Estimates, from a fitted model

ML-estimated atomic volume Ω [Å³]
GeCl2 is 26.0
EuTlNi is 22.8
CsPS2 is 31.0
TbGe2Pd is 18.92
Y6Ni2B4Se14S3 is 21.3
Sb3.55As0.45 is 29.3
CCeCl6K is 27.3
potassium tetrasulfide [C2/m, #12] is 27.5
CaO8TiV2 is 12.98
PrMnF6 [P42/m] is 13.14
AlBaCdO9P2 is 13.21
Er2CuTe2Se0.5S1.5O14 is 13.53
CsLuMgTe3 is 36.2
TbCu6Ge6 [Cmcm] is 15.38
NaCa4C3I3N6 is 20.3
WS6BrF6 is 20.3
ZrSO3 is 13.45
SbSe4Ta4Te4 is 24.8
Li0.75Cu0.25W3Cl7 is 23.7
Mn2Tm is 17.17
Ag3B6BrO10 is 11.34
F7FeZr is 14.86
Ti0.85Tb0.15 is 19.37
OSc3Zn is 16.57
AuN11Na2Sb5 is 16.66
Cu2HgO10Sr4Tl2 [I4/mmm, #139] is 14.73
RuCu0.8Mn6.2O12 is 10.47
Ba3DyGaS6 is 26.2
Cl3CuN4S4 is 20.4
GaNSc3 is 16.67
As2IF17 is 14.62
CuFeNO is 11.80